Properties predicted by machine learning for materials that may not exist.

Calculations on LaSI in P2_1/c with ML-hybrid DFT (HSE06) yield an estimated band gap with spin-orbit coupling of 3.44 eV.
Calculations on FrNiI3 in P6_3/mmc with ML-r2SCAN+U+rVV10 yield an estimated band gap with spin-orbit coupling of 1.79 eV.
Calculations on Sc6BiSb2Te3 in C2/m with ML-r2SCAN+rVV10 yield an estimated band gap with spin-orbit coupling of 0.00 eV.
Calculations on Tm6MnTe10 in R-3m with ML-r2SCAN+rVV10 (remark: 4f levels left out) yield an estimated band gap with spin-orbit coupling of 0.68 eV.
With ML-DFT (r2SCAN), we obtain for Y4Mg3Hg2 in P2/m an estimated band gap with spin-orbit coupling of 0.00 eV.
Calculations on LiNd2CuS2Se2 in P-4m2 with ML-hybrid DFT (HSE06) (remark: 4f levels left out) yield an estimated band gap with spin-orbit coupling of 1.96 eV.
With ML-hybrid DFT (HSE06), we obtain for Na2LiMg3BiF12 in Fm-3m an estimated band gap with spin-orbit coupling of 6.33 eV.
Calculations on CaNbMnFeO6 in Pc with ML-r2SCAN+U yield an estimated band gap with spin-orbit coupling of 1.49 eV.
With ML-DFT (r2SCAN), we obtain for Pd2RuPt in Amm2 an estimated band gap with spin-orbit coupling of 0.00 eV.
Calculations on Sn2O(OH)I in C2/m with ML-hybrid DFT (HSE06) yield an estimated band gap with spin-orbit coupling of 2.32 eV.
With ML-DFT (r2SCAN), we obtain for GaRuO4 in P2_1/c an estimated band gap with spin-orbit coupling of 0.42 eV.
With ML-r2SCAN+rVV10, we obtain for K2TlInSe4 in I-42m an estimated band gap with spin-orbit coupling of 1.55 eV.
Calculations on CuCrMo2O8 in C2/c with ML-hybrid DFT (HSE06) yield an estimated band gap with spin-orbit coupling of 1.38 eV.
Calculations on CaLa7PIrPb3 in Cm with ML-DFT (r2SCAN) yield an estimated band gap with spin-orbit coupling of 0.00 eV.
With ML-DFT (r2SCAN), we obtain for Li2Mg7Zn3O11 in P4/mmm an estimated band gap with spin-orbit coupling of 3.21 eV.
Calculations on CuZnSc2AlO6 in P2/m with ML-hybrid DFT (HSE06) yield an estimated band gap with spin-orbit coupling of 3.50 eV.